Sr15GaAg2Pd6 in No. 194
functional: ML-r2SCAN
plasma frequency: 1.7 eV